Estimates from a network trained on simulations for known or invented materials (not simulated directly).

ML-r2SCAN+rVV10 gives tetragonal NbPd₃ (001) on a hexagonal Ru (0001) substrate a V_CPD of -0.4 eV.
ML-r2SCAN+rVV10 predicts that orthorhombic Co₂Si (100) on a tetragonal YB₄ (110) substrate has a V_CPD of -0.3 eV.
ML-r2SCAN+rVV10 predicts that cubic Ir (111) on an orthorhombic Ag₃Sn (100) substrate has a V_CPD of 1.0 eV.
ML-r2SCAN+rVV10 predicts that Pm-3m FeNi3(100) on I4/mcm Hf2Si(101) has a V_CPD of 1.3 eV.
ML-r2SCAN+rVV10 predicts that tetragonal V₅Si₃ (101) on a hexagonal Nb₃Te₄ (10-10) substrate has a V_CPD of 0.5 eV.
ML-r2SCAN+rVV10 gives P-31c Ti6O(10-10) on P4/mcc NbTe4(100) a V_CPD of -1.6 eV.
ML-r2SCAN+rVV10 gives Im-3m Na(100) on P63/mmc Nb2GaC(0001) a V_CPD of -2.1 eV.
ML-r2SCAN+rVV10 predicts that rock-salt ThSe (100) on a tetragonal CoGa₃ (100) substrate has a V_CPD of -1.9 eV.
ML-r2SCAN+rVV10 predicts that cubic ZrIr₃ (100) on an orthorhombic Fe₃Al₂Si₄ (010) substrate has a V_CPD of 0.8 eV.
ML-r2SCAN+rVV10 predicts that bcc K (110) on a hexagonal Zr₃Al₃C₅ (0001) substrate has a V_CPD of -0.9 eV.
ML-r2SCAN+rVV10 gives hexagonal Tb (0001) on a TiSi₂ (010) [Fddd] substrate, coincidence cell 2 a V_CPD of -1.1 eV.
ML-r2SCAN+rVV10 gives δ-Ni₂Si (001) on a 1T-PtTe₂ (0001) substrate a V_CPD of 0.3 eV.
ML-r2SCAN+rVV10 predicts that hexagonal TaB₂ (0001) on a hexagonal WC (11-20) substrate has a V_CPD of 0.1 eV.
ML-r2SCAN+rVV10 predicts that tetragonal NbP (001) on a CsCl-type HoHg (100) substrate has a V_CPD of 0.7 eV.
ML-r2SCAN+rVV10 predicts that L21 Co₂FeAl (111) on a cubic MgAu (111) substrate has a V_CPD of -0.2 eV.
ML-r2SCAN+rVV10 predicts that hexagonal Ta₅N₆ (0001) on a hexagonal NbN (10-11) substrate, coincidence cell 2 has a V_CPD of 0.2 eV.
ML-r2SCAN+rVV10 gives Pnma PtGe(011) on Pm-3m YZn(110) a V_CPD of 1.2 eV.
ML-r2SCAN+rVV10 gives cubic Nb₃Sn (111) on a tetragonal HfH₂ (101) substrate a V_CPD of -0.1 eV.
ML-r2SCAN+rVV10 gives hexagonal TaS₂ (0001) on a hexagonal PtSn (10-10) substrate a V_CPD of 1.7 eV.
ML-r2SCAN+rVV10 predicts that orthorhombic Pt₂Ge₃ (100) on an orthorhombic NiGe (101) substrate has a V_CPD of -0.1 eV.
ML-r2SCAN+rVV10 predicts that Fm-3m Pt(111) on Fd-3m SrPd2(100) has a V_CPD of 2.2 eV.
ML-r2SCAN+rVV10 gives Fm-3m TbTe(100) on Fm-3m HfN(100) a V_CPD of 1.1 eV.
ML-r2SCAN+rVV10 gives CaCu5-type YCo₅ (0001) on an orthorhombic TiSi (110) substrate a V_CPD of 0.3 eV.
ML-r2SCAN+rVV10 gives C40 TaGe₂ (10-10) on a hexagonal Ni₃N (0001) substrate a V_CPD of -1.2 eV.
ML-r2SCAN+rVV10 predicts that cubic ScAl₃ (110) on a cubic ZrN (100) substrate, coincidence cell 2 has a V_CPD of 1.7 eV.
ML-r2SCAN+rVV10 predicts that CsCl-type TbZn (110) on a cubic TiC (100) substrate has a V_CPD of -1.0 eV.
ML-r2SCAN+rVV10 predicts that hexagonal Pt₂B (0001) on a tetragonal CuAl₂ (110) substrate, coincidence cell 4 has a V_CPD of 0.9 eV.
ML-r2SCAN+rVV10 gives 1T'-MoTe₂ (001) on a TiSi₂ (010) [Fddd] substrate, coincidence cell 2 a V_CPD of 0.4 eV.
ML-r2SCAN+rVV10 gives P-3m1 Ta2C(0001) on P6/mmm YCu5(10-10), fit 2 a V_CPD of 0.9 eV.
ML-r2SCAN+rVV10 gives tetragonal Nb₂₁S₈ (110) on a tetragonal Hf₂Si (001) substrate a V_CPD of -0.7 eV.
ML-r2SCAN+rVV10 predicts that body-centered tetragonal In (001) on an AlB2-type YbSi₂ (11-20) substrate, coincidence cell 3 has a V_CPD of 0.0 eV.
ML-r2SCAN+rVV10 predicts that hexagonal Hf (0001) on a tetragonal Nb₅Si₃ (110) substrate, coincidence cell 2 has a V_CPD of 0.4 eV.